monoclinic MgBaSb₄O₁₂ (space group C2/c, No. 15), at 300 K
functional: ML-r2SCAN
Λ_median of heat-carrying phonons: 33 nm